Crystal  Method  Remark  Predicted optical band gap (Tauc) [eV]
glassy B₂₁.₅Ca₁₃.₂Si₆.₆O₅₈.₇  ML-r²SCAN with HSE06's shift  a learned potential made the glass; this method failed a lab check  6.84
glassy Nb₁₅.₂Zr₉.₂Al₅.₇Si₁.₆O₆₈.₃  ML-r²SCAN with HSE06's shift  a learned potential made the glass; this method failed a lab check  4.35
amorphous Ca74Si26 oxide  ML-r²SCAN with HSE06's shift  a learned potential made the glass; this method failed a lab check  5.33
glassy Ta₂₇.₉₅Ga₀.₈₆O₇₁.₁₈  ML-r²SCAN with HSE06's shift  a learned potential made the glass; this method failed a lab check  4.67
glassy (La₀.₈₉Al₀.₁₁)₂O₃  ML-r²SCAN with HSE06's shift  a learned potential made the glass; this method failed a lab check  5.00
glassy indium-antimony-tellurium (8 at.% In, 14 at.% Sb and 78 at.% Te)  ML-r²SCAN with HSE06's shift  a learned potential made the glass; this method failed a lab check  0.58
amorphous (ZrO2)0.66(HfO2)0.277(Y2O3)0.064  ML-r²SCAN with HSE06's shift  a learned potential made the glass; this method failed a lab check  5.17
glassy Y₃₀.₇Hf₁₀.₂O₄₄.₃N₁₄.₈  ML-r²SCAN with HSE06's shift  a learned potential made the glass; this method failed a lab check  3.59
amorphous Al76Nb24 oxide  ML-r²SCAN with HSE06's shift  a learned potential made the glass; this method failed a lab check  4.43
amorphous Ge13Sb15Te72  ML-r²SCAN with HSE06's shift  a learned potential made the glass; this method failed a lab check  0.55
glassy indium-arsenic-selenium (28 at.% In, 14 at.% As and 58 at.% Se)  ML-r²SCAN with HSE06's shift  a learned potential made the glass; this method failed a lab check  1.42
glassy magnesium-selenium-sulfur (37 at.% Mg, 44 at.% Se and 19 at.% S)  ML-r²SCAN with HSE06's shift  a learned potential made the glass; this method failed a lab check  2.76
glassy Hf₃₇.₆Ba₃.₃O₂₀.₁N₃₉  ML-r²SCAN with HSE06's shift  a learned potential made the glass; this method failed a lab check  2.95
amorphous Ge59Te37Se4  ML-r²SCAN with HSE06's shift  a learned potential made the glass; this method failed a lab check  0.33
glassy Al₄₂.₃O₄₆.₂N₁₁.₅  ML-r²SCAN with HSE06's shift  a learned potential made the glass; this method failed a lab check  4.75
amorphous Hf59Zr28Mg8Y5 oxynitride with 56% N  ML-r²SCAN with HSE06's shift  a learned potential made the glass; this method failed a lab check  3.05
glassy Ga₁₉Ge₉.₉B₉.₁O₆₂  ML-r²SCAN with HSE06's shift  a learned potential made the glass; this method failed a lab check  4.19
amorphous Zr70Si19Ta11 oxide  ML-r²SCAN with HSE06's shift  a learned potential made the glass; this method failed a lab check  5.11
amorphous Ga oxynitride with 22% N  ML-r²SCAN with HSE06's shift  a learned potential made the glass; this method failed a lab check  2.94
glassy Hf₁₉.₇La₉.₂Ta₅.₁O₆₆  ML-r²SCAN with HSE06's shift  a learned potential made the glass; this method failed a lab check  5.19
glassy Te₂₀.₅La₁₅.₄O₆₄.₁  ML-r²SCAN with HSE06's shift  a learned potential made the glass; this method failed a lab check  3.80
glassy germanium-boron-sulfur (51 at.% Ge, 14 at.% B and 35 at.% S)  ML-r²SCAN with HSE06's shift  a learned potential made the glass; this method failed a lab check  0.86
glassy gallium-antimony-tellurium (13 at.% Ga, 30 at.% Sb and 57 at.% Te)  ML-r²SCAN with HSE06's shift  a learned potential made the glass; this method failed a lab check  0.73
glassy Sr₄₅.₁Sc₃.₉O₅₁  ML-r²SCAN with HSE06's shift  a learned potential made the glass; this method failed a lab check  3.78
amorphous Al83Ni11Na6 oxide  ML-r²SCAN with HSE06's shift  a learned potential made the glass; this method failed a lab check  4.79
amorphous Ta67Y19Zr14 oxide  ML-r²SCAN with HSE06's shift  a learned potential made the glass; this method failed a lab check  4.78
glassy (Hf₀.₃₇Ti₀.₃₅Zr₀.₂₈)O₂  ML-r²SCAN with HSE06's shift  a learned potential made the glass; this method failed a lab check  4.31
amorphous Fe93Si7 oxide  ML-r²SCAN with HSE06's shift  a learned potential made the glass; this method failed a lab check  3.85
glassy Mg₅₀.₁B₃.₂O₃₀.₄N₁₆.₃  ML-r²SCAN with HSE06's shift  a learned potential made the glass; this method failed a lab check  2.81
glassy Al₁₁.₃Ti₉.₉Zr₈.₈Hf₅.₃O₆₄.₈  ML-r²SCAN with HSE06's shift  a learned potential made the glass; this method failed a lab check  4.37
glassy K₂₀.₉Si₈.₈Ge₆.₃W₅.₉O₅₈.₂  ML-r²SCAN with HSE06's shift  a learned potential made the glass; this method failed a lab check  4.86
amorphous Al11Se68Te21  ML-r²SCAN with HSE06's shift  a learned potential made the glass; this method failed a lab check  0.98